These calculated values have been blurred a little, so none is exact.

The approximate r2SCAN prediction for the (2-/1-) double acceptor level above the valence band of V(O) in cubic Sc2O3 (Ia-3) (remark: at or just beyond a band edge in HSE06) is about 5.2 eV.
As for N(O)–Li(Ga) in beta-Ga2O3 (remark: Li_Ga–N_O(+5) has rearranged away from the named sites; the host may rearrange around Li_Ga–N_O(+5); Li_Ga–N_O(+5) may not be converged), the (3+/5+) transition level above the valence band with approximate HSE06 comes out at 0.52 eV.
The predicted (0/5+) transition level above the valence band for H(i)–N(O) in InGaZnO4 (P2/m, chemically ordered alloy) (remark: N_O–H_i(+5) may not be converged), using approximate r2SCAN, is -0.3 eV.
Approximate r2SCAN | Cu(i)–Sn(Si) in α-quartz SiO2 (P3221) (remark: the host may rearrange around Sn_Si–Cu_i(-1)) | (1-/1+) transition level above the valence band | about 3.39 eV
Result for La on Hf's site next to Ta on Hf's site in monoclinic HfO2 (P21/c), approximate PBE0 level, acceptor ionization energy (1-/0): 5.32 eV.
The approximate HSE06 value of the acceptor ionization energy (1-/0) for Na(Ca) in CaF2 (Fm-3m) is 1.4 eV.
Property: (2+/3+) triple donor level above the valence band; system: Ca on Al's site next to a vacancy of Al in alpha-Al2O3 (R-3c) (remark: Ca_Al–v_Al(+3) can rearrange into a lower defect; the host may rearrange around Ca_Al–v_Al(+3); Ca_Al–v_Al(+2) can rearrange into a lower defect; the host may rearrange around Ca_Al–v_Al(+2); Ca_Al–v_Al can rearrange into a lower defect); approximate HSE06 value: -0.3 eV.
Here the (1+/2+) double donor level above the valence band for N(O)–Ca(Hf) in monoclinic HfO2 (P21/c) is given by approximate r2SCAN as about 0.98 eV.
